InZr4Sn6 [I-42m, No. 121]
functional: ML-r2SCAN
rigidity modulus: 48.8 GPa

Mn3SnO8 [P63mc]
functional: ML-r2SCAN+U
rigidity modulus: 78 GPa

Rb3NaMo2O8 [P6322]
functional: ML-r2SCAN
rigidity modulus: 14.1 GPa

LaPdMg [F-43m]
functional: ML-r2SCAN
rigidity modulus: 17.5 GPa

BaCu2Pd2F11 [C2/m, No. 12]
functional: ML-r2SCAN+rVV10
rigidity modulus: 22.0 GPa

tetragonal tungsten bronze Ba3Nb5O15
functional: ML-r2SCAN
rigidity modulus: 100 GPa

Y2Hf5Zr3Ni5Se20 [I4/mmm, No. 139]
functional: ML-r2SCAN
rigidity modulus: 34.9 GPa

K2SrPb(ClO2)6 [Fmmm]
functional: ML-r2SCAN
rigidity modulus: 14.0 GPa

Ni5Te4As8Pt [R3, No. 146]
functional: ML-r2SCAN+rVV10
rigidity modulus: 59 GPa

MgHg4Te5 [I-4]
functional: ML-r2SCAN
rigidity modulus: 13.8 GPa

GaCuIrRu4Pt4 [F-43m, No. 216]
functional: ML-r2SCAN
rigidity modulus: 120 GPa

La3Zn3Ga2 [Cmcm, No. 63]
functional: ML-r2SCAN+rVV10
rigidity modulus: 30.4 GPa